Surrogate-model predictions

[ML-estimated HSE06] cubic Sc2O3, nearest-neighbor pair of Ni in place of one Sc atom and substitutional Li on the Sc sublattice: complex binding energy for total charge -2 = 0.35 eV
[ML-predicted HSE06] rhombohedral LaAlO3 in R-3c, Li on La's site next to Si on Al's site: energy gain upon Li_La(+1) + Si_Al(+1) → Li_La–Si_Al(+2) = 0.11 eV
[surrogate HSE06] α-quartz SiO2, Ca on the Si sublattice immediately neighbouring the Li interstitial (remark: shallow levels aren't counted): +1/0 charge-state transition energy above the VBM = 1.46 eV
[ML-estimated HSE06] monoclinic Ga2O3, Ta_Ga substitutional defect as a nearest neighbour of a vacant O site (remark: shallow levels aren't counted): transition level above valence band (+2/+1) = 3.05 eV
[ML-estimated r2SCAN] SiC in P63mc, zirconium migration by the interstitial mechanism, 4H, charge +2: migration enthalpy = 2.52 eV
[estimated HSE06] monoclinic ZrO2 in P21/c, N occupying one O site adjacent to interstitial Ni: association energy for N_O(-1) + Ni_i(+1) → N_O–Ni_i(0) = 0.64 eV
[ML-HSE06] wurtzite GaN in P63mc, Mn on the Ga site beside Hf replacing a Ga atom: binding energy of the neutral pair = 2.22 eV
[ML-HSE06] bulk 2H-MoS2, complex of an O_S substitution and an extra, interstitial Cl atom: energy lowering upon pairing, O_S(0) + Cl_i(0) → O_S–Cl_i(0) = 0.61 eV